ML-HSE predicts that the Rh2Te3O9(0001) surface (P63/m) (from the bulk band edges) has an ionisation energy of 5.44 eV.
ML-HSE predicts that the NiTiMg2K4As4(100) surface (I222) (from the bulk band edges) has an ionisation energy of 2.80 eV.
ML-r²SCAN gives the WCu2O5(001) surface (C2/m) (from the bulk band edges) an ionisation energy of 6.87 eV.
ML-r2SCAN+rVV10 predicts that the (001) surface of ZnGa2GeP4 (I-42m) (from the bulk band edges) has an ionisation energy of 5.13 eV.
ML-HSE gives the Cu12FeGa7Al4O24(10-10) surface (P63/mcm) (from the bulk band edges) an ionisation energy of 5.97 eV.
ML-HSE gives the LiNa3P2O7(001) surface (C2221) (from the bulk band edges) an ionisation energy of 7.09 eV.
ML-HSE predicts that the CrNi2SbO6(001) surface (P21/c) (from the bulk band edges) has an ionisation energy of 6.54 eV.
ML-HSE predicts that the WNbSrO6(011) surface (P21/c) (from the bulk band edges) has an ionisation energy of 4.73 eV.
ML-HSE predicts that the (001) surface of ScP5 (P-421m) (from the bulk band edges) has an ionisation energy of 5.56 eV.
ML-r²SCAN gives the (100) surface of ZnGeO3 (Ibam) (from the bulk band edges) an ionisation energy of 7.57 eV.
ML-HSE predicts that the Ba2PbS4(101) surface (Pnma) (from the bulk band edges) has an ionisation energy of 5.47 eV.
ML-r²SCAN gives the Ba2YbAs2O6Cl(101) surface (P21/m) (from the bulk band edges) an ionisation energy of 4.88 eV.
ML-HSE predicts that the MnY2S4(110) surface (Fd-3m) (from the bulk band edges) has an ionisation energy of 6.77 eV.
ML-HSE gives the Cu2Mg3O5(015) surface (Immm) (from the bulk band edges) an ionisation energy of 5.54 eV.
ML-HSE predicts that the WCa2O4(001) surface (Pbca) (from the bulk band edges) has an ionisation energy of 2.51 eV.
ML-HSE predicts that the (11-2) surface of KFePt3O8 (Cm) (from the bulk band edges) has an ionisation energy of 6.70 eV.